Estimates, from a fitted model

Actually the ML-estimated lattice constant c of EuIrSi2V4 (P4/mmm) is 7.38 Å.
Actually the ML-estimated effective mass of OSi6 is 0.13 m_e.